InPO4 (Imma) by ML-GW (G0W0@r²SCAN) => predicted E_g^dir (with SOC) 6.21 eV
Pb4Te3Br2 (C2/m) by ML-HSE06 => predicted E_g^dir (with SOC) 0.78 eV
KPtIO6 (P-31c) by ML-HSE06 => predicted E_g^dir (with SOC) 3.83 eV
ReSbO2F8 (C2/m) by ML-r²SCAN+rVV10 => predicted E_g^dir (with SOC) 3.81 eV
K2CaSiO4 (I-42m) by ML-HSE06 => predicted E_g^dir (with SOC) 5.68 eV
La4Ti9Sb4O30 (C2) by ML-HSE06 => predicted E_g^dir (with SOC) 3.68 eV
KCsLiBr3 (P21/m) by ML-HSE06 => predicted E_g^dir (with SOC) 5.45 eV
In3PdF7 (Cm) by ML-HSE06 => predicted E_g^dir (with SOC) 2.67 eV
Fr4Ba2PS3O12 (P1) by ML-r2SCAN => predicted E_g^dir (with SOC) 3.13 eV
CaY2Ge4O12 (Cmme) by ML-HSE06 => predicted E_g^dir (with SOC) 5.31 eV
AlP3O9 (aluminum metaphosphate) (Cc) by ML-r2SCAN => predicted E_g^dir (with SOC) 6.72 eV
In4SnSe7 (Pmn21) by ML-r²SCAN+rVV10 => predicted E_g^dir (with SOC) 1.80 eV
ordered Mg2Sn0.5Si0.5 (R-3m) by ML-HSE06 => predicted E_g^dir (with SOC) 0.84 eV
Ca3ScSb3 (P21/c) by ML-HSE06 => predicted E_g^dir (with SOC) 1.45 eV
Mg2ZnWN4 (I-42m) by ML-r2SCAN => predicted E_g^dir (with SOC) 2.90 eV
Cs3Zn2SbO6 (C2/m) by ML-r2SCAN => predicted E_g^dir (with SOC) 2.69 eV
Ba2SrO2(SO4) (P-1) by ML-HSE06 => predicted E_g^dir (with SOC) 5.08 eV
ZrTiPd2Sn2 (Pm) by ML-HSE06 => predicted E_g^dir (with SOC) 0.81 eV
CdSO4 (cadmium(II) sulfate) (Pnma) by ML-r2SCAN => predicted E_g^dir (with SOC) 4.30 eV
In6MgO4(PO4)4 (P-1) by ML-HSE06 => predicted E_g^dir (with SOC) 4.30 eV
Cs2NaBi (P63/mmc) by ML-HSE06 => predicted E_g^dir (with SOC) 0.24 eV
Al2Te2S (Cc) by ML-HSE06 => predicted E_g^dir (with SOC) 2.65 eV
CsNaLiCl3 (P21/m) by ML-HSE06 => predicted E_g^dir (with SOC) 6.34 eV
InGa2Sb3 (P31m) by ML-HSE06 => predicted E_g^dir (with SOC) 0.15 eV